Surrogate-model predictions

hexagonal WN (0001)/orthorhombic TiSi (001) interface / surrogate r2SCAN+rVV10 / ideal work of separation 5.43 J/m²
pyrochlore Ca2Nb2O7 (110)/monoclinic HfSe3 (10-1) interface / surrogate r2SCAN+rVV10 / ideal work of separation 0.68 J/m²
sulvanite-type Cu3TaTe4 (100)/P-AuBr (001) interface / surrogate r2SCAN+rVV10 / ideal work of separation 0.45 J/m²
Pm-3m PdCu3(111) on P-4m2 InGaSb2(100) [zincblende (110)] / surrogate r2SCAN+rVV10 (remark: this method failed a lab check: work of separation) / ideal work of separation 1.71 J/m²
C40 NbGe2 (10-11)/delafossite PtCoO2 (0001) interface / surrogate r2SCAN+rVV10 / ideal work of separation 5.08 J/m²
P42/mnm Bi2MgO6(100) on Pn-3m Ag2O(100) / surrogate r2SCAN+rVV10 / ideal work of separation 1.66 J/m²
Im-3m Mo(100) on I41md NbP(001) / surrogate r2SCAN+rVV10 / ideal work of separation 4.33 J/m²
P-31m Ta2N(0001) on Fm-3m Cu(110) / surrogate r2SCAN+rVV10 / ideal work of separation 4.29 J/m²